* Ag<sub>3</sub>Ca<sub>3</sub>Mg [P2<sub>1</sub>/m]: ML-DFT (r2SCAN) solar absorptance α<sub>s</sub> (opaque) 22.8 %